Estimates for ideal, clean interfaces

Cmcm CaAg(001) on R-3m Ba3As2O8(01-12)
functional: ML-estimated r2SCAN+rVV10
remark: this method failed a lab check: work of separation
interface separation energy: 1.2 J/m²

tetragonal ZnSnAs2(110) with a hexagonal SrPd5(10-10) overlayer
functional: ML-estimated r2SCAN+rVV10
remark: this method failed a lab check: work of separation
interface separation energy: 2.7 J/m²

tetragonal Co2B(101) with a cubic NdCd(110) overlayer
functional: ML-estimated r2SCAN+rVV10
interface separation energy: 3.2 J/m²

monoclinic ZrMo2O8(20-1) with a cubic GaP(111)A overlayer
functional: ML-estimated r2SCAN+rVV10
interface separation energy: 1.1 J/m²